# Predictions of a model fitted to DFT for possibly hypothetical materials (not calculations)

With ML-r²SCAN, we obtain for Sr₂Re₆Se₁₁ in R3̄c a valence-band density-of-states effective mass of 2.69 m0.
With ML-r²SCAN, we obtain for Ga₅Al₇O₁₆ in P6₃/mmc a valence-band density-of-states effective mass of 6.5 m0.